Machine-learning estimates, not calculations

{"formula": "C", "case": "interstitial Pd atom with charge +1, diamond-cubic", "xc": "ML-predicted r2SCAN", "migration barrier [eV]": 2.15}
{"formula": "ZnTe", "sg": "F-43m", "case": "migration of interstitial phosphorus, zinc-blende, charge -1", "xc": "surrogate r2SCAN", "migration enthalpy [eV]": 0.7}